# Properties predicted by machine learning for materials that may not exist

Calculations on Mg$_3$Ag$_2$Au intermetallic (P$\bar{3}$m1) with ML-r2SCAN yield a reflectivity (633 nm) of 76.8 %.